ML estimates for real and hypothetical materials (not simulated directly):

When PrZn2Co2 (space group P21) is calculated with ML-r2SCAN, the incompressibility is 88 GPa. When the Hf (101̄0)/1L-TiS₃ contact is calculated with ML-r2SCAN+rVV10 with HSE06 band edges (remark: this method failed a lab check), the n-SBH is 0.0 eV. We ran ML-r2SCAN+rVV10 with HSE06 band edges on the tetragonal SnO₂ (110)/cubic ZrO₂ (111) heterojunction and found that its barrier height for holes going from SnO₂ to ZrO₂ is -0.4 eV. We ran ML-r2SCAN with HSE06's shift on amorphous Ta69Hf22La9 oxide (remark: a learned potential made the glass; this method failed a lab check) and found that its predicted Tauc optical gap is 4.8 eV.